* BaSrLa4Al2 in P2: ML-r²SCAN imaginary dielectric function ε2 (interband only) at 1 eV 39.1
* In2GeSe5 in Pnma: ML-r2SCAN+rVV10 energy offset of the second conduction band from the first 0.16 eV
* Pd4Zn2GaGe in P4/mmm, No. 123: ML-r²SCAN imaginary dielectric function ε2 (interband only) at 1.5 eV 3.97
* Ge3P2Se in P-3m1, No. 164: ML-r²SCAN root-mean-square Fermi velocity 6.15 ×10⁵ m/s
* BaBe2Ga2N4 in Cm: ML-r²SCAN specific heat at constant volume at 298 K 0.443 J/g·K
* LiH3Ru2O6 in C2/m, No. 12: ML-r²SCAN d ln M/d ln V 0.23
* Mg2SiRuSn2 in Ibam, No. 72: ML-r²SCAN mean sound velocity vm 2.48 km s⁻¹
* RbSrLi3ScAg3S6 in Cmcm, No. 63: ML-r2SCAN with spin–orbit coupling CB spin splitting 0.0 meV
* Rb2SrZn2S4 in C2/m, No. 12: ML-r2SCAN+rVV10 vibrational contribution to the free energy at 600 K -176 meV/atom
* Pb2ZnSi2O7 in P42/mnm, No. 136: ML-r²SCAN net magnetic moment μ 0.000 μ_B/atom
* CaPd2Al2 in P4/mbm: ML-r²SCAN lowest plasmon excitation energy 13.4 eV
* MgHgZn2S4 in I-42m, No. 121: ML-r²SCAN highest electromechanical coupling k² in the thickness-shear mode 3.3 %
* Al4Zn8Sb3AsSe8 in C2, No. 5: ML-r2SCAN+rVV10 and r2SCAN polaron binding energy for electrons 9 meV
* Eu3Ni2PtSn3 in P-62m: ML-r²SCAN mean sound velocity vm 2.21 km s⁻¹
* C7H3N2NaO6 in P3121, No. 152: ML-r2SCAN+rVV10 estimated direct band gap with SOC 2.39 eV
* C28H30N4Se2S2 in P-1: ML-r2SCAN+rVV10 shifted to the HSE06 gap birefringence at 589 nm 0.55